According to ML-r2SCAN with HSE06 band edges, interstitial H (H$_{\mathrm{i}}$) in monoclinic Ca(SCN)$_2$ (space group No. 15) (in the growth that favours it most) (remark: further charges may be stable) has a formation energy at the VBM for charge state +1 of -0.22 eV.

According to ML-r2SCAN with HSE06 band edges, N on O's site in CaBi6V4O20 (space group P-1) (in the growth that favours it most) (remark: further charges may be stable) has a formation energy at the VBM for charge state +1 of 2.28 eV.

At the ML-r2SCAN with HSE06 band edges level, F on S's site in ZrP2S6 (space group P42/m) (in the growth that favours it most) (remark: further charges may be stable) shows a formation energy at the VBM for charge state +1 of -0.13 eV.

According to ML-r2SCAN with HSE06 band edges, N replacing O (N$_{\mathrm{O}}$) in cubic Cd$_4$Al$_6$MoO$_{16}$ (space group No. 217) (in the growth that favours it most) (remark: further charges may be stable) has a formation energy at the VBM for charge state +1 of 2.58 eV.

At the ML-r2SCAN with HSE06 band edges level, F replacing O (F$_{\mathrm{O}}$) in monoclinic CaGe$_4$O$_9$ (space group No. 5) (in the growth that favours it most) (remark: further charges may be stable) shows a formation energy at the VBM for charge state +1 of -2.63 eV.

At the ML-r2SCAN+rVV10 with HSE06 band edges level, interstitial H in Mg3BeTe4 (space group P-43m) (in the growth that favours it most) (remark: further charges may be stable) shows a formation energy at the VBM for charge state +1 of 0.76 eV.

At the ML-r2SCAN+rVV10 with HSE06 band edges level, Mg on In's site in InAlSb2 (space group P-4m2) (in the growth that favours it most) (remark: further charges may be stable) shows a formation energy at the VBM for charge state +1 of 1.58 eV.

According to ML-r2SCAN+rVV10 with HSE06 band edges, O replacing As (O$_{\mathrm{As}}$) in cubic Ga$_4$SbAs$_3$ (space group No. 215) (in the growth that favours it most) (remark: further charges may be stable) has a formation energy at the VBM for charge state +1 of 1.99 eV.